Estimated by a model fitted to DFT

With surrogate HSE06, we obtain for a Si_O-N_i pair in wurtzite ZnO a binding energy of the complex for Si_O[4+] + N_i[+] -> (Si_O–N_i)[5+] (positive = bound) of 2.5 eV. Calculations on K on Ti's site next to Y on Ti's site in anatase TiO2 (space group I41/amd) with estimated HSE06 yield a binding energy of the complex for K_Ti[3-] + Y_Ti[-] -> (K_Ti–Y_Ti)[4-] (positive = bound) of -0.17 eV.